Properties predicted by machine learning (not calculations)

ML-r2SCAN with HSE06 band edges gives Se_{O} in AlVO₄ (aluminum vanadate) in Cmcm, #63 (remark: further charges may be stable) a transition level above valence band (+1/0) of 2.03 eV.

ML-r2SCAN+rVV10 with HSE06 band edges predicts that Sᵢ in PdSeS₃ in C2/m, #12 (remark: further charges may be stable) has a transition level above valence band (+1/0) of 0.46 eV.